Machine-learning estimates, not calculations

compound & symmetry & case & theory & result \\
\hline
monoclinic hafnium oxide & No. 14 & Ba–Ag defect pair (Ba_{Hf}–Ag_{Hf}) & ML-HSE06 & E_bind (positive if bound) for Fermi level at the host's own trapped hole's level 0.49 eV \\
α-quartz silica & - & vacancy–Sc defect pair (V_{O}–Sc_{Si}) & estimated HSE06 & E_bind (positive if bound) for Sc_{Si}⁻ + V_{O}⁰ -> (Sc_{Si}–V_{O})⁻ 0.4 eV \\
β-gallium oxide & No. 12 & Co–La defect pair (Coᵢ–La_{Ga}) & surrogate HSE06 & E_bind (positive if bound) for Fermi level in the middle of the gap 0.02 eV \\
wurtzite GaN & P63mc & W on Ga's site next to Zn on Ga's site & surrogate HSE06 & E_bind (positive if bound) for W_{Ga}³⁺ + Zn_{Ga}⁻ -> (W_{Ga}–Zn_{Ga})²⁺ 1.42 eV \\
diamond (carbon) & - & W–N defect pair (W_{C}–N_{C}) & estimated HSE06 & E_bind (positive if bound) for neutral pair from neutral constituents 3.06 eV \\
Si (silicon) & - & Y–As defect pair (Y_{Si}–As_{Si}) & ML-predicted HSE06 & E_bind (positive if bound) for As_{Si}⁺ + Y_{Si}⁰ -> (As_{Si}–Y_{Si})⁺ 0.7 eV \\
ZnO (zinc oxide) & - & Ti–Lu defect pair (Ti_{Zn}–Lu_{Zn}) & surrogate HSE06 & E_bind (positive if bound) for Lu_{Zn}⁺ + Ti_{Zn}²⁺ -> (Lu_{Zn}–Ti_{Zn})³⁺ -0.83 eV \\
AlAs (aluminum arsenide) & - & Zn–Ta defect pair (Zn_{Al}–Ta_{Al}) & surrogate HSE06 & E_bind (positive if bound) for Ta_{Al}⁺ + Zn_{Al}⁻ -> (Ta_{Al}–Zn_{Al})⁰ 0.4 eV \\
theta-Al2O3 & C2/m & Ba on Al's site next to S on O's site & ML-predicted HSE06 & E_bind (positive if bound) for Fermi level at the valence band maximum 2.63 eV \\
GaAs (gallium arsenide) & - & O–Mn defect pair (O_{As}–Mn_{Ga}) & ML-HSE06 & E_bind (positive if bound) for Mn_{Ga}⁻ + O_{As}⁺ -> (Mn_{Ga}–O_{As})⁰ 0.94 eV \\
2H-tungsten disulfide & No. 194 & Na–C defect pair (Naᵢ–C_{S}) & surrogate HSE06 & E_bind (positive if bound) for neutral pair from neutral constituents 1.77 eV \\
zircon-type hafnium silicate & - & N–K defect pair (N_{O}–K_{Si}) & surrogate HSE06 & E_bind (positive if bound) for K_{Si}⁺ + N_{O}²⁺ -> (K_{Si}–N_{O})³⁺ 4.74 eV \\
β-Si3N4 & P63/m & interstitial Mn next to interstitial Na & ML-HSE06 & E_bind (positive if bound) for Mnᵢ⁰ + Naᵢ⁺ -> (Mnᵢ–Naᵢ)⁺ 0.39 eV \\
bixbyite indium oxide & - & vacancy–S defect pair (V_{O}–S_{O}) & ML-estimated HSE06 & E_bind (positive if bound) for neutral pair from neutral constituents 0.46 eV \\
HfZrO4 & Pc & La on Hf's site next to Ti on Zr's site, an ordered alloy & surrogate HSE06 & E_bind (positive if bound) for La_{Hf}⁻ + Ti_{Zr}⁻ -> (La_{Hf}–Ti_{Zr})²⁻ -0.01 eV \\
zinc-blende InP & F-43m & Si on In's site next to interstitial Be & ML-predicted HSE06 & E_bind (positive if bound) for Fermi level at the conduction band minimum 0.48 eV \\
wurtzite AlN & P63mc & Mn on Al's site next to interstitial Ni & surrogate HSE06 & E_bind (positive if bound) for neutral pair from neutral constituents 1.63 eV \\
hexagonal lanthanum oxide & - & Zr–Li defect pair (Zr_{La}–Li_{La}) & estimated HSE06 & E_bind (positive if bound) for Li_{La}⁺ + Zr_{La}⁺ -> (Li_{La}–Zr_{La})²⁺ 0.37 eV \\
monoclinic zirconia & No. 14 & Mn–Sn defect pair (Mnᵢ–Sn_{Zr}) & ML-predicted HSE06 & E_bind (positive if bound) for Sn_{Zr}⁰ + Mnᵢ⁺ -> (Sn_{Zr}–Mnᵢ)⁺ 0.35 eV \\
CuAu-I ordered GaInAs₂ & - & vacancy–Zr defect pair (V_{In}–Zr_{Ga}), modeled as an ordered alloy & ML-estimated HSE06 & E_bind (positive if bound) for Zr_{Ga}⁺ + V_{In}⁻ -> (Zr_{Ga}–V_{In})⁰ 0.52 eV \\
2H-WSe2 & P63/mmc & Ge on W's site next to Zn on W's site & ML-predicted HSE06 & E_bind (positive if bound) for Ge_{W}⁰ + Zn_{W}⁻ -> (Ge_{W}–Zn_{W})⁻ 0.27 eV \\
monoclinic InGaZnO₄ (IGZO) & No. 10 & Li–Al defect pair (Li_{In}–Al_{Ga}), modeled as an ordered alloy & ML-HSE06 & E_bind (positive if bound) for Al_{Ga}⁰ + Li_{In}⁻ -> (Al_{Ga}–Li_{In})⁻ 0.03 eV \\